| formula | space group | system | functional | remark | result |
|---|---|---|---|---|---|
| Mg2InCr3S8 | No. 166 | - | ML-r2SCAN+rVV10 | - | shear modulus 33.3 GPa |
| IrO2(110)–ML α-In2Se3 (tetrahedral In down) interface | - | - | ML-r2SCAN+rVV10 with HSE06 band edges | this method failed a lab check | electron barrier 0.74 eV |
| Fm-3m TiC(100) on I4/mmm Ca4Bi2O(001) | - | - | ML-r2SCAN+rVV10 with HSE06 band edges | this method failed a lab check | electron barrier 1.25 eV |
| Sr2ZnBiP | No. 11 | thulium-on-zinc substitution, in the growth that favours it most | ML-r2SCAN+rVV10 with HSE06 band edges | further charges may be stable | formation energy with Fermi level in mid gap 2.11 eV |
| Cl in Al at 400 K | - | - | ML-r²SCAN | - | free energy of segregation to grain boundaries -1.40 eV |
| CsY2CuSe4 | P2/m | - | ML-r²SCAN | - | bulk modulus 45.9 GPa |
| TiIn2 | I4/mmm | (101) surface | ML-r²SCAN | - | surface energy 1.03 J/m² |
| CaMn2Bi2 | No. 164 | - | ML-r²SCAN | - | electronic permittivity by r2SCAN 12.2 |
| Ag2PBiSe4 | No. 121 | (102) face, from the bulk band edges | ML-HSE06 | - | ionization energy 5.45 eV |
| AgAu/a-Al2O3 | - | - | ML-r²SCAN | a learned potential made the glass; this method failed a lab check | effective work function 4.45 eV |
| BaBePdTiO6 | No. 216 | neutral vacancy on the oxygen sublattice, O-rich | ML-r2SCAN+rVV10 | - | formation energy 1.85 eV |
| Cu3Au(111)/CaMoO4(112) | - | - | ML-r2SCAN+rVV10 with HSE06 band edges | - | electron barrier 0.84 eV |
| Mo2CH | No. 164 | - | ML-r²SCAN | - | shear modulus 153 GPa |
| β-MgSO4 | - | (210) face, from the bulk band edges | ML-r²SCAN | - | ionization energy 8.64 eV |
| LiIn2AlSb2Te2 | P-4m2 | - | ML-r2SCAN+rVV10 | - | shear modulus 17.8 GPa |
| junction between β-Al0.75In0.25GaO3 and β-AlGaO3, coherently strained to (010)-oriented β-In0.25Ga1.75O3 | - | - | an ML model of a dielectric-dependent hybrid + spin-orbit coupling | this method failed a lab check | hole barrier from the first layer into the second 0.01 eV |